{"compound": "Si0.125Ge0.875/Si0.0625Ge0.9375 interface, (001) orientation, at the in-plane lattice constant of Si0.5Ge0.5", "method": "ML-HSE06 with spin–orbit coupling", "remark": "this method failed a lab check", "conduction-band edge of Si0.0625Ge0.9375 above that of Si0.125Ge0.875 [eV]": 0.01}
{"compound": "amorphous Al51Fe37Nb12 oxide", "method": "ML-r²SCAN with HSE06's shift", "remark": "a learned potential made the glass; this method failed a lab check", "predicted optical gap E_opt from Tauc extrapolation [eV]": 4.15}
{"compound": "CdZn4Ca6Si6O23", "space_group": "Cm", "method": "ML-r2SCAN", "total (electronic + ionic) dielectric constant": 9.5}
{"compound": "Pd13V2", "space_group": "P-1", "system": "paired V-on-Pd and Pd-on-V antisites, charge: 0", "method": "ML-r2SCAN", "formation energy of a close antisite pair [eV]": 0.38}
{"compound": "Rb5SiAs3(210) slab", "space_group": "Pnma", "method": "ML-r²SCAN+rVV10", "VBM depth below vacuum [eV]": 2.12}
{"compound": "CoLa4Si", "space_group": "P-1", "method": "ML-r2SCAN", "enthalpy of formation [eV atom⁻¹]": -0.26}
{"compound": "amorphous magnesium metasilicate/gallium nitride gate stack", "method": "ML-r²SCAN with hybrid band edges", "remark": "a learned potential made the glass; this method failed a lab check", "conduction-band offset ΔE_c (MgSiO3 minus GaN) [eV]": 3.03}
{"compound": "amorphous arsenic-antimony-tellurium-selenium (50 at.% As, 6 at.% Sb, 26 at.% Te and 18 at.% Se)", "method": "an ML model of a learned potential", "density [g/cc]": 4.99}
{"compound": "β-Al0.75Ga1.25O3/β-AlGaO3 interface, (−201) orientation, at the in-plane lattice constant of β-In2O3", "method": "an ML model of a dielectric-dependent hybrid with spin–orbit coupling", "remark": "this method failed a lab check", "valence-band edge of β-Al0.75Ga1.25O3 above that of β-AlGaO3 [eV]": 0.09}
{"compound": "F-43m BeTe(100) on Pnma Sb2Se3(100), fit 2", "method": "ML-r²SCAN+rVV10", "remark": "this method failed a lab check", "work per unit area to separate the interface into two free surfaces [J/m²]": 0.40}
{"compound": "AlTh8Hf4C8", "space_group": "Pnma", "method": "ML-r²SCAN+rVV10", "ħω_p [eV]": 2.06}
{"compound": "FeNd2NaO6", "space_group": "P2_1", "system": "evaluated at temperature T = 300 K", "method": "ML-r²SCAN+U", "k_L (no isotope scattering) [W/m·K]": 3.5}
{"compound": "Nb2V3Co", "space_group": "P3m1", "method": "ML-r2SCAN", "ħω_p [eV]": 2.87}
{"compound": "SnAlAsO6", "space_group": "P-1", "method": "ML-r2SCAN", "remark": "without LO-TO splitting", "maximum zone-center phonon frequency (no LO-TO splitting) [1/cm]": 819}
{"compound": "monolayer GaS on As(0001)", "method": "ML-r²SCAN+rVV10", "W_ad (unrelaxed) [J/m²]": 0.22}
{"compound": "TlSrSb3Ti2O13", "space_group": "P-31m", "method": "ML-rev-vdW-DF2", "predicted VBM–CBM gap [eV]": 2.09}